Surrogate-model predictions

{"formula": "rhombohedral PdCoO₂(0001)/bcc W(100)", "xc": "estimated r2SCAN+rVV10", "work of separation [J/m²]": 5.82}
{"formula": "Cmcm NbB(010) on P21/c Pt5Se4(001)", "xc": "estimated r2SCAN+rVV10", "work of separation [J/m²]": 3.23}
{"formula": "cubic LuPd(110)/antifluorite Rh₂P(110)", "xc": "estimated r2SCAN+rVV10", "work of separation [J/m²]": 3.36}
{"formula": "orthorhombic HfTe₅(021)/bcc Ta(110)", "xc": "estimated r2SCAN+rVV10", "work of separation [J/m²]": 2.25}
{"formula": "tetragonal Ta₂Se(001)/TiSi₂(010) (Fddd)", "xc": "estimated r2SCAN+rVV10", "work of separation [J/m²]": 0.58}
{"formula": "cubic HfN(100)/chalcopyrite MgGeP₂(001)", "xc": "estimated r2SCAN+rVV10", "remark": "this method failed a lab check: work of separation", "work of separation [J/m²]": 1.72}
{"formula": "fcc Cu(111)/cubic KTaO₃(110)", "xc": "estimated r2SCAN+rVV10", "remark": "this method failed a lab check: work of separation", "work of separation [J/m²]": 0.94}
{"formula": "WC-type MoP(10-11)/orthorhombic CaSO₄(100)", "xc": "estimated r2SCAN+rVV10", "remark": "this method failed a lab check: work of separation", "work of separation [J/m²]": 0.66}
{"formula": "Cmcm YSi(010) on Pnma Co2Si(100)", "xc": "estimated r2SCAN+rVV10", "work of separation [J/m²]": 3.8}
{"formula": "bcc Li(100)/hexagonal MnTe(10-10)", "xc": "estimated r2SCAN+rVV10", "remark": "this method failed a lab check: work of separation", "work of separation [J/m²]": 1.36}
{"formula": "hexagonal Tc(0001)/hexagonal ZrNi₃(0001)", "xc": "estimated r2SCAN+rVV10", "work of separation [J/m²]": 4.88}
{"formula": "orthorhombic Pt₂Ge₃(100)/rhombohedral LiRhO₂(0001)", "xc": "estimated r2SCAN+rVV10", "remark": "this method failed a lab check: work of separation", "work of separation [J/m²]": 0.8}
{"formula": "trigonal Mg₄Ta₂O₉(0001)/cubic C(111)", "xc": "estimated r2SCAN+rVV10", "work of separation [J/m²]": 0.12}
{"formula": "monoclinic TiO(001)/tetragonal NbAs(001)", "xc": "estimated r2SCAN+rVV10", "work of separation [J/m²]": 2.95}
{"formula": "Al(111)/MoO₂(100) stack", "xc": "estimated r2SCAN+rVV10", "remark": "this method has passed no lab check, and failed one on pairs that react", "work of separation [J/m²]": 2.01}
{"formula": "rock-salt HoAs(100)/fcc Ag(111)", "xc": "estimated r2SCAN+rVV10", "work of separation [J/m²]": 1.35}
{"formula": "hexagonal VB₂(10-11)/antifluorite Rh₂P(100)", "xc": "estimated r2SCAN+rVV10", "work of separation [J/m²]": 4.44}
{"formula": "R-3c Cr2O3(01-12) on R-3c NdAlO3(10-14)", "xc": "estimated r2SCAN+rVV10", "work of separation [J/m²]": 1.87}
{"formula": "hexagonal Hf(0001)/rhombohedral GaF₃(10-14)", "xc": "estimated r2SCAN+rVV10", "remark": "this method failed a lab check: work of separation", "work of separation [J/m²]": 3.53}
{"formula": "cubic MgAg(110)/tetragonal Ca₄As₂O(101)", "xc": "estimated r2SCAN+rVV10", "remark": "this method failed a lab check: work of separation", "work of separation [J/m²]": 1.04}
{"formula": "Rh(111)/HfN(110) stack", "xc": "estimated r2SCAN+rVV10", "remark": "this method has passed no lab check, and failed one on pairs that react", "work of separation [J/m²]": 4.48}
{"formula": "spinel Co₃O₄(100)/tetragonal SrHCl(001)", "xc": "estimated r2SCAN+rVV10", "work of separation [J/m²]": 1.11}
{"formula": "P-6m2 WC(10-11) on P63/mmc Ti2GaN(0001)", "xc": "estimated r2SCAN+rVV10", "work of separation [J/m²]": 5.03}
{"formula": "cubic Sc₃InN(110)/tetragonal CdSnAs₂(101)", "xc": "estimated r2SCAN+rVV10", "remark": "this method failed a lab check: work of separation", "work of separation [J/m²]": 2.15}
{"formula": "fcc Ag(110)/hexagonal NdGa₂(10-12)", "xc": "estimated r2SCAN+rVV10", "work of separation [J/m²]": 2.07}
{"formula": "cubic Ar(110)/cubic SnTe(110)", "xc": "estimated r2SCAN+rVV10", "work of separation [J/m²]": 0.13}
{"formula": "cubic Sc₃InN(110)/body-centered tetragonal In(101)", "xc": "estimated r2SCAN+rVV10", "work of separation [J/m²]": 1.85}
{"formula": "cubic HfRu(100)/cubic BaF₂(111)", "xc": "estimated r2SCAN+rVV10", "remark": "this method failed a lab check: work of separation", "work of separation [J/m²]": 0.86}
{"formula": "fcc Au(100)/hexagonal LiPd(0001)", "xc": "estimated r2SCAN+rVV10", "work of separation [J/m²]": 2.93}
{"formula": "CsCl-type TbZn(110)/tetragonal NbPd₃(101)", "xc": "estimated r2SCAN+rVV10", "work of separation [J/m²]": 3.47}
{"formula": "Cu(001)/C-terminated Ti₃AlC(001) stack", "xc": "estimated r2SCAN+rVV10", "remark": "this method has passed no lab check, and failed one on pairs that react", "work of separation [J/m²]": 2.87}
{"formula": "hexagonal MoS₂(0001)/tetragonal CuAlSe₂(101)", "xc": "estimated r2SCAN+rVV10", "work of separation [J/m²]": 0.23}